A fitted model's guesses for possibly hypothetical materials (not calculations).

With ML-r²SCAN, we obtain for AgF6Hg (#14) (calculated at 300 K) a volumetric heat capacity at constant volume of 2.5 MJ/(m³ K).